A fitted model's guesses for real and hypothetical materials

ML-r2SCAN meta-GGA predicts that Sr42Zn7Cu7Rh in P3m1 has an incompressibility of 16.0 GPa. ML-r2SCAN meta-GGA predicts that amorphous Co47P32B21 (remark: a learned potential made the glass; the modulus is about 15% above a fully relaxed glass's) has a Young's modulus E of 170 GPa. ML-HSE06 hybrid DFT gives a boron atom occupying a phosphorus lattice site in orthorhombic SnZnP14 in Pnma (remark: further charges may be stable) an ε(0/1-) − E_v of 0.77 eV. ML-r2SCAN meta-GGA predicts that a crystalline MoTa/amorphous HfO2 gate stack (remark: a learned potential made the glass; this method failed a lab check) has a Φ_m,eff of 3.89 eV. ML-r2SCAN with HSE06 band edges predicts that a film of MoNi4 on Si (100), with interfacial Cl (remark: this method failed a lab check) has a Φ_Bn of 0.55 eV. ML-r2SCAN+U predicts that Nb5Cu4Pb5 in Cmmm has a predicted E_gap of 0.00 eV. ML-r2SCAN meta-GGA predicts that Rh alloyed with Ni (T = 600 K) has a free energy change per solute atom on segregation from the bulk to grain boundaries of -0.20 eV. ML-r2SCAN+rVV10 gives Sr-terminated SrZrO3 (101) with a Sb (0001) overlayer (remark: this method failed a lab check) an ideal work of separation (W_sep) of 0.36 J/m^2. ML-HSE06 hybrid DFT predicts that monoclinic Y3DyS6 in P21/m (remark: 4f levels left out) has a predicted E_gap of 1.78 eV. ML-r2SCAN meta-GGA predicts that ZnCu5Sn in P1 has a ΔH_f of 0.02 eV per atom. ML-r2SCAN with HSE06's shift predicts that GeAsTeSe glass (atomic ratio Ge:As:Te:Se = 47:6:18:29) (remark: a learned potential made the glass; this method failed a lab check) has a predicted optical gap E_opt from Tauc extrapolation of 0.58 eV. ML-HSE06 on a learned potential's paths gives tin diffusion via vacancies in orthorhombic SnEuBa in Pnma (path: the easiest) an activation energy for migration of 1.52 eV.